ML-r2SCAN predicts that Y2Au2Se [R-3m] has an interband ε2 (0.75 eV) of 29.5.